Machine-learning estimates, not calculations

At the estimated r2SCAN+rVV10 level, P-3m1 Co2AlSi2(0001) on Fm-3m LaMg3(111) shows a W_sep of 3.04 J m⁻².
According to estimated r2SCAN+rVV10, a film of LaH2 (110) (Fm-3m) on NiB (110) (Cmcm) has a W_sep of 2.76 J m⁻².
According to estimated r2SCAN+rVV10, a film of Mo3B2 (110) (P4/mbm) on CaMg2As2 (10-11) (P-3m1) (remark: this method failed a lab check: work of separation) has a W_sep of 1.75 J m⁻².
At the estimated r2SCAN+rVV10 level, a film of TiIr3 (100) (Pm-3m) on MgAl2O4 (100) (Fd-3m) (remark: this method failed a lab check: work of separation) shows a W_sep of 3.11 J m⁻².
At the estimated r2SCAN+rVV10 level, a film of In6WO12 (11-20) (R-3) on ThS2 (100) (Pnma) shows a W_sep of 0.98 J m⁻².
At the estimated r2SCAN+rVV10 level, P42/mnm MoO2(001) on I4/mcm Co2B(110) shows a W_sep of 2.67 J m⁻².
At the estimated r2SCAN+rVV10 level, a film of PdCu3 (100) (Pm-3m) on Ta5B6 (010) (Cmmm) shows a W_sep of 5.05 J m⁻².
According to estimated r2SCAN+rVV10, a film of LaSn3 (100) (Pm-3m) on ScPt (110) (Pm-3m) has a W_sep of 1.94 J m⁻².